At the ML-DFT (r2SCAN) level, Zr3Ni2Sb3 [Cmcm] shows a formation energy from the elements of -0.7 eV per atom.

According to ML-DFT (r2SCAN), one copper and one sodium atom with their lattice sites swapped in NaCuVO4 [Imma, no. 74] (charge: 0) has an energy cost of swapping two nearby atoms of 0.6 eV.

At the ML-HSE06+SOC level, the junction between In0.125Al0.625Ga0.25As0.25Sb0.75 and In0.3125Al0.6875Sb on a (001) In0.875Al0.125As substrate (remark: this method failed a lab check) shows a conduction band offset of In0.3125Al0.6875Sb with respect to In0.125Al0.625Ga0.25As0.25Sb0.75 of 0.0 eV.

At the ML-DFT (r2SCAN) level, amorphous Mg58Hf29Y13 oxynitride with 9% N (remark: a learned potential made the glass) shows a total dielectric constant (electronic + ionic) of 15.

At the ML-r²SCAN with HSE06 band edges level, interstitial Ba in BaTe [Fm-3m] (remark: further charges may be stable) shows a charge-state transition level (+/0) referenced to the VBM of 2.2 eV.

According to ML-DFT (r2SCAN), the (111) surface plane of Pb3V3O11 [Pn-3, no. 201] has a γ_surf of 0.4 J m-2.

According to ML-rev-vdW-DF2, the (0001) surface of ScSe2 [P-3m1] has a vacuum work function of 6.5 eV.

At the ML-DFT (r2SCAN) level, Nb2Ni3Zn [Fmmm, no. 69] shows a modulus of elasticity in shear of 70 GPa.

At the ML-DFT (r2SCAN) level, ZrTa3Si2 [Fmm2] shows a formation energy from the elements of -0.7 eV per atom.

At the ML-r²SCAN+rVV10 with HSE06 band edges level, ML α-In2Se3 (tetrahedral In down) on a TiN (100) electrode (remark: this method failed a lab check) shows a Schottky barrier to the conduction band of -0.1 eV.

According to ML-r²SCAN+rVV10, NaTa2Sb [P4/nmm] has a bare plasma frequency ωpl of 2.8 eV.

According to ML-hybrid DFT (HSE06), LiMgCdGaO4 [P2/m, no. 10] has an estimated band gap of 3.4 eV.

At the ML-hybrid DFT (HSE06) level, the (110) surface plane of K4Pr2Se2S5 [P2, no. 3] (from the bulk band edges) (remark: 4f levels left out) shows an ionization energy of 4.5 eV.

At the ML-RPBE level, the (10-14) surface of HfTaC2 [R-3m] shows a ΔE_ads(CH3) at the RPBE level of 0.8 eV.

According to ML-r²SCAN with hybrid band edges, the interface between a-P2Zr2O9 and InSb (remark: a learned potential made the glass; this method failed a lab check) has an electron tunneling barrier of 3.7 eV.

At the ML-RPBE level, the (322) surface plane of CrCoPbSe4 [P1, no. 1] shows an Ead of H using RPBE of 0.0 eV.

According to ML-r²SCAN and r²SCAN+rVV10, PdN2S2 [C2/m, no. 12] has an εs of 9.

According to ML-DFT (r2SCAN), amorphous Zn0.54Si0.46O1.46 (remark: a learned potential made the glass) has a total dielectric constant (electronic + ionic) of 8.

According to ML-r²SCAN with HSE06 band edges, VB2 on AlGaN2(000-1) (remark: this method failed a lab check) has a Schottky barrier to the conduction band of 1.6 eV.

At the ML-r²SCAN with hybrid band edges level, the interface between a-Be0.6Sr0.4O and Ga2AsP (remark: a learned potential made the glass; this method failed a lab check) shows an electron tunneling barrier of 1.7 eV.

According to ML-DFT (r2SCAN), TiB on AlGaN2(000-1) has a specific interfacial energy of -0.2 J m-2.

At the ML model of a dielectric-dependent hybrid+SOC level, BaSnO3/PbZr0.25Ti0.75O3 on La0.5Y0.5Al0.25Lu0.75O3(001) (remark: this method failed a lab check) shows a conduction band offset of PbZr0.25Ti0.75O3 with respect to BaSnO3 of 0.6 eV.

According to ML-DFT (r2SCAN), neutral Va_Bi in Ti4RuBi2 [I4/mcm, no. 140] (Bi-rich chemical potentials) has a defect formation enthalpy ΔHf of 2.7 eV.

At the ML-DFT (r2SCAN) level, a dilute S dopant in face-centered cubic Au shows a solution enthalpy referenced to the pure solute element of 1.4 eV.